Rough figures, taken from calculations and perturbed at random

approximate hybrid DFT (HSE06) gives O on C's site next to interstitial O in 4H-SiC (space group P63mc) an association energy for n-type limit, E<sub>F</sub> = E<sub>c</sub> (energy released on pairing) of 3.29 eV.